Surrogate-model predictions

Calculations on the cubic LaRu<sub>2</sub>(110)/orthorhombic calcium stannate (001) interface with surrogate r2SCAN+rVV10 (remark: this method failed a lab check: work of separation) yield a work of separation of 2.81 J/m^2.
Calculations on the orthorhombic YGe(010)/rhombohedral strontium nitride bromide (10-14) interface with surrogate r2SCAN+rVV10 (remark: this method failed a lab check: work of separation) yield a work of separation of 1.47 J/m^2.
Calculations on the niobium(110)/tantalum carbide (001) (rock salt type) interface with surrogate r2SCAN+rVV10 (remark: this method has passed no lab check, and failed one on pairs that react) yield a work of separation of 3.7 J/m^2.
Calculations on the orthorhombic vanadium monoboride (010)/tetragonal trinickel phosphide (100) interface with surrogate r2SCAN+rVV10 yield a work of separation of 4.96 J/m^2.
Calculations on R-3c InF3(10-14) on P42/mnm NiF2(100) with surrogate r2SCAN+rVV10 yield a work of separation of 1.22 J/m^2.
Calculations on the cubic lithium(110)/orthorhombic titanium monoboride (001) interface with surrogate r2SCAN+rVV10 yield a work of separation of 2.57 J/m^2.
Calculations on the cubic indium monotelluride (100)/cubic lead fluoride (110) interface with surrogate r2SCAN+rVV10 (remark: this method failed a lab check: work of separation) yield a work of separation of 0.33 J/m^2.
Calculations on the tungsten(110)/pentatungsten trisilicide (101) (W5Si3 type) interface with surrogate r2SCAN+rVV10 (remark: this method has passed no lab check, and failed one on pairs that react) yield a work of separation of 4.97 J/m^2.
With surrogate r2SCAN+rVV10, we obtain for Ir(111) on Ca-ended CaTiO3(010) (orthorhombic perovskite structure) (remark: this method failed a lab check: a work of adhesion's change between two substrates) a work of separation of 1.22 J/m^2.
Calculations on the cubic silver(111)/orthorhombic ZrPtGe(100) interface with surrogate r2SCAN+rVV10 yield a work of separation of 2.56 J/m^2.
Calculations on the cubic ZrCoBi(110)/cubic ScPdSb(100) interface with surrogate r2SCAN+rVV10 yield a work of separation of 1.75 J/m^2.
With surrogate r2SCAN+rVV10, we obtain for I-4 Ni3P(110) on P4/mmm NbRu(101) a work of separation of 3.91 J/m^2.
Calculations on the hexagonal Hf<sub>3</sub>Al<sub>3</sub>C<sub>5</sub>(0001)/orthorhombic strontium indate (100) interface with surrogate r2SCAN+rVV10 (remark: this method failed a lab check: work of separation) yield a work of separation of 3.43 J/m^2.
Calculations on the cubic potassium magnesium fluoride (100)/orthorhombic dysprosium chloride (001) interface with surrogate r2SCAN+rVV10 yield a work of separation of 0.21 J/m^2.
With surrogate r2SCAN+rVV10, we obtain for Pna21 CdP2(110) on P63mc GaN(11-20) a work of separation of 0.91 J/m^2.
Calculations on I-42m Ag2BaGeS4(110) on Pnma SrCaSi(101) with surrogate r2SCAN+rVV10 yield a work of separation of 1.57 J/m^2.
With surrogate r2SCAN+rVV10, we obtain for the orthorhombic IrGe(001)/orthorhombic BaPd(111) interface a work of separation of 1.97 J/m^2.
Calculations on the tetragonal barium tungstate (101)/hexagonal tungsten diselenide (0001) interface with surrogate r2SCAN+rVV10 yield a work of separation of 0.29 J/m^2.
Calculations on the cubic aluminum(100)/cubic holmium arsenide (100) interface with surrogate r2SCAN+rVV10 yield a work of separation of 1.26 J/m^2.
With surrogate r2SCAN+rVV10, we obtain for the cubic nickel(111)/hexagonal zinc oxide (0001)A interface (remark: this method failed a lab check: work of separation) a work of separation of 2.41 J/m^2.
Calculations on the orthorhombic yttrium monosilicide (001)/hexagonal LiPd(0001) interface with surrogate r2SCAN+rVV10 yield a work of separation of 2.85 J/m^2.
Calculations on the orthorhombic ruthenium diphosphide (010)/tetragonal CsAgO(101) interface with surrogate r2SCAN+rVV10 yield a work of separation of 0.51 J/m^2.
With surrogate r2SCAN+rVV10, we obtain for the hexagonal Ti<sub>2</sub>GaN(0001)/cubic cobalt(111) interface a work of separation of 5.31 J/m^2.
Calculations on Fm-3m HoTe(100) on R-3m Ca2PI(0001) with surrogate r2SCAN+rVV10 (remark: this method failed a lab check: work of separation) yield a work of separation of 0.31 J/m^2.